Estimated by a model fitted to DFT

When hexagonal Mn5Ge3 (10-10) deposited on rhombohedral RbNdS2 (10-14) is calculated with surrogate r2SCAN+rVV10 (remark: this method failed a lab check: work of separation), the work of separation is 0.7 J m⁻². When hexagonal Mo2GaC (10-10) deposited on tetragonal AgInTe2 (110) is calculated with surrogate r2SCAN+rVV10 (remark: this method failed a lab check: work of separation), the work of separation is 1 J m⁻². We ran surrogate r2SCAN+rVV10 on cubic PtIn2 (111) deposited on cubic Ti3AlN (111) and found that its work of separation is 2.3 J m⁻². We ran surrogate r2SCAN+rVV10 on cubic PtSn2 (111) deposited on hexagonal CdS (0001)B (remark: this method failed a lab check: work of separation) and found that its work of separation is 0.8 J m⁻². We ran surrogate r2SCAN+rVV10 on Fm-3m CeO2(110) on F-43m AlSb(110) and found that its work of separation is 0.9 J m⁻². When cubic AuZn (100) deposited on cubic Ca3PN (100) is calculated with surrogate r2SCAN+rVV10 (remark: this method failed a lab check: work of separation), the work of separation is 1.7 J m⁻². We ran surrogate r2SCAN+rVV10 on tetragonal CoPt (100) deposited on orthorhombic AlGaN2 (010) [wurtzite (10-10)] (remark: this method failed a lab check: work of separation) and found that its work of separation is 2.2 J m⁻². We ran surrogate r2SCAN+rVV10 on cubic FeNi3 (111) deposited on hexagonal Ru (0001) and found that its work of separation is 4.8 J m⁻². When TaN (10-11) (P-6m2) deposited on cubic BeTe (110) is calculated with surrogate r2SCAN+rVV10 (remark: this method failed a lab check: work of separation), the work of separation is 2.1 J m⁻². When rhombohedral LiPb (11-20) deposited on rhombohedral KLaS2 (10-14) is calculated with surrogate r2SCAN+rVV10 (remark: this method failed a lab check: work of separation), the work of separation is 0.5 J m⁻². We ran surrogate r2SCAN+rVV10 on Pmmn RuB2(100) on P63/mmc Co(10-11) and found that its work of separation is 4 J m⁻². When Fm-3m HoAs(100) on I4/m Nb4N5(100) is calculated with surrogate r2SCAN+rVV10, the work of separation is 1.7 J m⁻².